Estimates, from a fitted model

Columns: ML-estimated heat conductivity [W/(m K)]; ML-estimated melting point [K]; ML-estimated Young modulus [gigapascals]; ML-estimated shear modulus G [GPa]
SrSc2CrBr2O6: 2.34, 1600, 76, 30.0
Cd0.29Mg0.71Se: 3.02, 1500, 43.4, 15.9
Rb<sub>3</sub>Re<sub>3</sub>S<sub>4</sub>Cl<sub>4</sub>: 0.99, 890, 22.7, 8.9
Al<sub>4</sub>InGa<sub>2</sub>As<sub>7</sub>: 6.2, 1400, 99, 40.1
SbPtCl (F-43m): 1.91, 910, 43.6, 15.9
SrCr<sub>2</sub>Sn<sub>2</sub>: 3.36, 1300, 70, 28.5
CuCo<sub>0.15</sub>Sn<sub>1.85</sub>S<sub>4</sub>: 1.32, 1000, 66, 25.7
MgSnP<sub>2</sub>: 7.8, 1200, 74, 28.4